Surrogate-model predictions

Within surrogate hybrid DFT (HSE06), the (Cl$_{\mathrm{i}}$–Mn$_{\mathrm{i}}$) defect complex in silicon-I is found to have a binding energy E$_{b}$ (neutral pair from neutral constituents, > 0 is attractive) of 1.31 eV. Within ML-predicted hybrid DFT (HSE06), Al on Hf's site next to P on Hf's site in monoclinic HfO2 (P21/c) is found to have a binding energy E$_{b}$ ((Al$_{\mathrm{Hf}}$-P$_{\mathrm{Hf}}$)$^{2-}$ from Al$_{\mathrm{Hf}}^{-}$ + P$_{\mathrm{Hf}}^{-}$, > 0 is attractive) of 0.23 eV. Within estimated hybrid DFT (HSE06), the (C$_{\mathrm{Ti}}$–Ta$_{\mathrm{Ti}}$) defect complex in tetragonal strontium titanate is found to have a binding energy E$_{b}$ ((C$_{\mathrm{Ti}}$-Ta$_{\mathrm{Ti}}$)$^{-}$ from C$_{\mathrm{Ti}}^{2-}$ + Ta$_{\mathrm{Ti}}^{+}$, > 0 is attractive) of 0.06 eV. The (Na$_{\mathrm{Zn}}$–O$_{\mathrm{Te}}$) defect complex in cubic ZnTe (zinc telluride) (F$\bar{4}$3m) was studied in ML-estimated hybrid DFT (HSE06), where its binding energy E$_{b}$ ((Na$_{\mathrm{Zn}}$-O$_{\mathrm{Te}}$)$^{-}$ from Na$_{\mathrm{Zn}}^{-}$ + O$_{\mathrm{Te}}^{0}$, > 0 is attractive) equals 0.85 eV.